ML-r²SCAN gives a dilute Si solute in Ni [Fm-3m] a heat of solution from its element of -1.53 eV.
ML-r²SCAN gives a dilute Ti solute in W [Pm-3n] a heat of solution from its element of -0.39 eV.
ML-r²SCAN gives a dilute Nb dopant in Sn [I41/amd] a heat of solution from its element of 1.62 eV.
ML-r2SCAN+rVV10 predicts that a dilute Ag dopant in Sb [R-3m] has a heat of solution from its element of 0.87 eV.
ML-r²SCAN predicts that a dilute Te dopant in bcc Cr has a heat of solution from its element of 2.24 eV.
ML-r²SCAN predicts that a dilute Mg dopant in Li [Fm-3m] has a heat of solution from its element of 0.15 eV.
ML-r²SCAN gives a dilute Ba dopant in V [P6/mmm] a heat of solution from its element of 5.64 eV.
ML-r²SCAN gives a dilute Lu dopant in Au a heat of solution from its element of -2.63 eV.
ML-r²SCAN predicts that a dilute Se dopant in Cu has a heat of solution from its element of 0.71 eV.
ML-r²SCAN gives a dilute Ge dopant in Pt a heat of solution from its element of -0.72 eV.
ML-r²SCAN gives a dilute Cu dopant in Pd [P63/mmc] a heat of solution from its element of -0.16 eV.
ML-r²SCAN predicts that a dilute Ni dopant in Zr [P63/mmc] has a heat of solution from its element of 0.60 eV.
ML-r²SCAN gives a dilute Ca solute in Al [Im-3m] a heat of solution from its element of 0.21 eV.